Machine-learning estimates, not calculations

With ML-predicted HSE06, we obtain for one Be atom in place of a host Zn atom adjacent to S at a site normally held by Se in cubic ZnSe a Fermi-level-dependent binding energy at the valence band's top of 0.06 eV.
Calculations on Be on the Zr sublattice and substitutional B on the Zr site on neighbouring sites in monoclinic ZrO2 with ML-estimated HSE06 yield a neutral complex dissociation energy of 1.38 eV.